Estimates for ideal, clean interfaces

compound, method, remark, work of separation [J/m²]
MnIr (110) [P4/mmm] on a SrZrO3 (100) [Pm-3m] substrate, ML-estimated r2SCAN+rVV10, this method failed a lab check: work of separation, 1.75
Nb3Sn (110) [Pm-3n] on a CuAlS2 (110) [I-42d] substrate, ML-estimated r2SCAN+rVV10, this method failed a lab check: work of separation, 2.78
Co (10-10) [P6_3/mmc] on a Ti6Ge5 (011) [Ibam] substrate, ML-estimated r2SCAN+rVV10, -, 3.94
Fm-3m KF(100) on P-3m1 HfS2(0001), ML-estimated r2SCAN+rVV10, -, 0.21
Ca (001) on an Al-terminated AlB2 (0001) substrate, ML-estimated r2SCAN+rVV10, "this method has passed no lab check, and failed one on pairs that react", 1.4
Mo (111) [Im-3m] on a VTc (110) [Pm-3m] substrate, ML-estimated r2SCAN+rVV10, -, 4.76
Ga (111) [Cmce] on a CrB (010) [Cmcm] substrate, ML-estimated r2SCAN+rVV10, -, 3.99
P63/mmc Zr(10-10) on P21/m Nb2Se3(10-1), ML-estimated r2SCAN+rVV10, -, 2.3
Ta3AlC2 (0001) [P6_3/mmc] on an AlGaN2 (010) [Pmc2_1] [wurtzite (10-10)] substrate, ML-estimated r2SCAN+rVV10, this method failed a lab check: work of separation, 4.02
Ti (0001) [P6_3/mmc] on a BaNbO3 (110) [Pm-3m] substrate, ML-estimated r2SCAN+rVV10, -, 2.98
TiW (100) [Fd-3m] [bcc (100)] on a WN (10-10) [P-6m2] substrate, ML-estimated r2SCAN+rVV10, -, 3.85
ThTe (110) [Pm-3m] on an YSi2 (10-11) [P6/mmm] substrate, ML-estimated r2SCAN+rVV10, -, 1.75
MgBr2 (0001) [P-3m1] on a NaYS2 (0001) [R-3m] substrate, ML-estimated r2SCAN+rVV10, -, 0.26
FeRh (100) [Pm-3m] on a Cr5B3 (112) [I4/mcm] substrate, ML-estimated r2SCAN+rVV10, -, 5.36
RuO2 (100) [P4_2/mnm] on a W (100) [Im-3m] substrate, ML-estimated r2SCAN+rVV10, -, 4.83
TaP (103) [I4_1md] on a ZnO (10-10) [P6_3mc] substrate, ML-estimated r2SCAN+rVV10, this method failed a lab check: work of separation, 1.53
LaMg (110) [Pm-3m] on a NbIr (101) [P4/mmm] substrate, ML-estimated r2SCAN+rVV10, -, 2.91
Im-3m Fe(111) on P-3m1 CaZn2As2(0001), ML-estimated r2SCAN+rVV10, this method failed a lab check: work of separation, 2.55
I-42d SiO2(001) on Pm-3m Ca3BiN(100), ML-estimated r2SCAN+rVV10, -, 3.16
Pm-3m ScAl3(111) on Fm-3m Pb(100), ML-estimated r2SCAN+rVV10, -, 1.31
Pm-3m Ni3Ge(110) on P6/mmm FeSn(20-21), ML-estimated r2SCAN+rVV10, -, 3.25
B13C2 (01-12) [R-3m] on a LaMg (110) [Pm-3m] substrate, ML-estimated r2SCAN+rVV10, -, 3.55
Fm-3m BaSe(100) on F-43m AgI(110), ML-estimated r2SCAN+rVV10, -, 0.4
CoGa3 (001) [P4_2/mnm] on a TbNiSb (110) [F-43m] substrate, ML-estimated r2SCAN+rVV10, this method failed a lab check: work of separation, 2.28
ThOS (001) [P4/nmm] on a PaOBr3 (10-1) [C2/m] substrate, ML-estimated r2SCAN+rVV10, -, 0.32
P63/mcm Ta5N6(10-10) on Pnma SrGd2O4(001), ML-estimated r2SCAN+rVV10, this method failed a lab check: work of separation, 2
SrRuO3 (010) [Pnma] on a GaAs (110) [F-43m] substrate, ML-estimated r2SCAN+rVV10, this method failed a lab check: work of separation, 1.1
Sr2Ru3O10 (10-1) [C2/m] on an AlGaAs2 (001) [P-4m2] [zincblende (100)] substrate, ML-estimated r2SCAN+rVV10, this method failed a lab check: work of separation, 1.92
Al (001) on a WB (112) substrate, ML-estimated r2SCAN+rVV10, "this method has passed no lab check, and failed one on pairs that react", 3.02
YH2 (111) [Fm-3m] on a CoPt (001) [P4/mmm] substrate, ML-estimated r2SCAN+rVV10, -, 2.95
B13C2 (0001) [R-3m] on a Nb2AlC (0001) [P6_3/mmc] substrate, ML-estimated r2SCAN+rVV10, -, 5.6
SrSi6N8 (110) [Imm2] on a BiCuS2 (001) [Pnma] substrate, ML-estimated r2SCAN+rVV10, -, 1.38